Surrogate-model predictions

The O–F complex (O_C–F_C) in 4H-SiC was studied in surrogate HSE06 hybrid DFT (remark: shallow levels aren't counted), where its (2+/+) CTL above the VBM equals 1.56 eV.

The Zr–Br complex (Zr_Hf–Br_O) in monoclinic HfO2 was studied in estimated HSE06 hybrid DFT, where its pair binding energy (isolated defects minus complex) for neutral pair from neutral constituents equals 0.32 eV.

The La–Cl complex (La_Al–Cl_O) in theta-Al2O3 was studied in ML-estimated HSE06 hybrid DFT (remark: shallow levels aren't counted), where its (2+/+) CTL above the VBM equals 0.28 eV.

Within estimated HSE06 hybrid DFT, the H–Cl complex (H_i–Cl_i) in c-Si is found to have a pair binding energy (isolated defects minus complex) for EF = Ev + Eg/2 of 1.27 eV.

The Ge–Ca complex (Ge_Ga–Ca_Ga) in wurtzite GaN (P6_3mc, No. 186) was studied in ML-estimated HSE06 hybrid DFT, where its pair binding energy (isolated defects minus complex) for neutral pair from neutral constituents equals 3.27 eV.

Within estimated HSE06 hybrid DFT, the Y–W complex (Y_Zr–W_Zr) in Hf1 O4 Zr1 (Pc, No. 7) (alloy with ordered site occupancy) is found to have a pair binding energy (isolated defects minus complex) for W_Zr^•• + Y_Zr′ → (W_Zr–Y_Zr)^• of 0.43 eV.

Within estimated HSE06 hybrid DFT, the Zn–Lu complex (Zn_Ge–Lu_Ge) in diamond-cubic Ge (remark: shallow levels aren't counted) is found to have a (0/−) CTL above the VBM of 0.17 eV.

Within ML-predicted HSE06 hybrid DFT, B on Zr's site next to a vacancy of O in monoclinic ZrO2 (P21/c) (remark: shallow levels aren't counted) is found to have a (2−/3−) CTL above the VBM of 5.06 eV.

The Li–Ba complex (Li_In–Ba_Zn) in Ga1 In1 O4 Zn1 (P2/m, No. 10) (alloy with ordered site occupancy) was studied in surrogate HSE06 hybrid DFT (remark: shallow levels aren't counted), where its (−/2−) CTL below the CBM equals 1.52 eV.

Within estimated HSE06 hybrid DFT, Au on C's site next to interstitial Fe in C (Fd-3m) (remark: shallow levels aren't counted) is found to have a (−/2−) CTL above the VBM of 4.86 eV.

Within ML-predicted HSE06 hybrid DFT, the Nb–Hf complex (Nb_Ga–Hf_Ga) in beta-Ga2O3 (C2/m, No. 12) is found to have a pair binding energy (isolated defects minus complex) for Hf_Ga^• + Nb_Ga^• → (Hf_Ga–Nb_Ga)^•• of -0.28 eV.